KAgZn4Al2Se8 (space group P21/c) / ML-r2SCAN meta-GGA / shear modulus 20.0 GPa
Zr3SnO4 (space group Pa-3) / ML-r2SCAN meta-GGA / mean electron mass 1.00 m_e
ordered ZnHf0.5Ti0.5N2 (space group Pc), (010) face / ML-r2SCAN meta-GGA / adsorption energy of OH by r2SCAN -0.27 eV
ordered In0.75Al0.25N (space group Cm), Sn_{In} / ML-DD-RSH-CAM (remark: further charges may be stable) / transition level above valence band (+1/0) 1.54 eV
Fe2VRh (space group P4/mmm), (112) face / ML-r2SCAN meta-GGA / work function 4.39 eV
Al5As3S3 (space group Pmm2), Mn_{Al}, at the allowed chemical potentials that minimize its formation energy / ML-r2SCAN with HSE06 band edges (remark: further charges may be stable) / formation energy with Fermi level in mid gap 0.65 eV
ordered Sc4Bi2Se1.5S7.5 (space group C2/m) / ML-r2SCAN+rVV10 / mean electron mass 0.66 m_e
Zr4In2Fe12Ag3C (space group Amm2) / ML-r2SCAN meta-GGA / plasma frequency 2.22 eV
film of Sb (0001) on LaOCl (001) / ML-r2SCAN+rVV10 with HSE06 band edges / electron barrier 2.00 eV
C (space group P63/mmc), single indium impurity atom / ML-r2SCAN+rVV10 / heat of solution from its element 7.61 eV
GaS (0001) grown on Nb (100), lattice match 4 / ML-r2SCAN+rVV10 (remark: this method failed a lab check) / work of separation 2.52 J/m²
amorphous Ta71Ti18Mo11 oxide / ML-r2SCAN+rVV10 (remark: a learned potential made the glass) / formation energy -3.00 eV/atom